Estimates, from a fitted model

"PbZnO3","ML-estimated linear thermal expansion coefficient","9 10⁻⁶ K⁻¹"
GaTiMo2C2, ML-estimated linear thermal expansion coefficient: 8.5 10⁻⁶/K (RT)